All results below come from a machine-learned surrogate that estimates what the named method would give; none is a calculation or measurement. Some random noise has been added.

[surrogate r2SCAN] The relaxed separation work for the Zn(0001)/Ga₂O₃(100) (β-gallia type) stack with Si impurities at 1.1e15 cm⁻² between the layers (remark: not checked against measurements) is about 0.4 J/m^2.
Using surrogate r²SCAN+rVV10, we find that the work of separation (relaxed separated slabs minus the joined interface, per unit area, with the impurity on its preferred side) for an interface holding F at 11.6 atoms per nm² between Pd(111) and delafossite-structured PtCoO₂(011̄2) (remark: this method has passed no lab check, and failed one on pairs that react) is 2.29 J/m^2.
The table lists the surrogate r2SCAN relaxed separation energy per unit area for TiN(001) in contact with N-terminated ε-Fe2N-structured Ta₂N(1̄21̄1) across an interface containing 12.7 atoms/nm² of N (remark: not checked against measurements) as 0.1 J/m^2.
In the surrogate r2SCAN description of the Tl(0001)/O-terminated delafossite-structured PtCoO₂(0001) stack with a sheet density of 9.0e14 F atoms per cm² between the layers (remark: not checked against measurements), the film-substrate work of separation (including relaxation, with the impurity remaining on the surface where it is more stable) is 1.4 J/m^2.
When Pt₃Sn(111)/V-terminated aluminium diboride-structured VB₂(0001) with F at a coverage of 0.75 ML between film and substrate (remark: this method has passed no lab check, and failed one on pairs that react) is treated with surrogate r²SCAN+rVV10, the separation energy per unit area (after relaxation, impurity kept on the side that minimizes the energy) is 0.3 J/m^2.
Estimated impurity-modified work of separation for a film of Pt(111) on fluorite-structured CeO₂(111) with 2.2 atoms of F per square nanometre at the interface (remark: this method failed a lab check: a work of adhesion's change between two substrates) (surrogate r²SCAN+rVV10): 1.31 J/m^2.
